ML-HSE06 predicts that Fe on Mg's site in FeMgGeO5 (space group P21/c) (remark: further charges may be stable) has a (1+/0) thermodynamic transition level above the valence band edge of 1.7 eV.
ML-r2SCAN with HSE06 band edges predicts that Zr at the Tb position in hexagonal SnCuTb3S7 (space group P6_3) (remark: further charges may be stable; 4f levels left out) has a (1+/0) thermodynamic transition level above the valence band edge of 1.9 eV.
ML-r2SCAN+rVV10 with HSE06 band edges predicts that Cl at the S position in orthorhombic AuAsS (space group Pca2_1) (remark: further charges may be stable) has a (1+/0) thermodynamic transition level above the valence band edge of 0.5 eV.
ML-r2SCAN+rVV10 with HSE06 band edges gives Se vacancy in RbCuPaSe3 (space group Cmcm) (remark: further charges may be stable) a (1+/0) thermodynamic transition level above the valence band edge of 1.0 eV.
ML-HSE06 gives B at the In position in orthorhombic Zn3In2O6 (space group Pnnm) (remark: further charges may be stable) a (1+/0) thermodynamic transition level above the valence band edge of 0.8 eV.
ML-DD-RSH-CAM gives Br at the Te position in tetragonal BaTe3 (space group P-42_1m) (remark: further charges may be stable) a (1+/0) thermodynamic transition level above the valence band edge of 0.9 eV.
ML-HSE06 gives F at the Se position in cubic BaSe (space group Fm-3m) (remark: further charges may be stable) a (1+/0) thermodynamic transition level above the valence band edge of 2.8 eV.
ML-r2SCAN with HSE06 band edges gives Cl at the O position in tetragonal MoSrO4 (space group I4_1/a) (remark: further charges may be stable) a (1+/0) thermodynamic transition level above the valence band edge of 3.5 eV.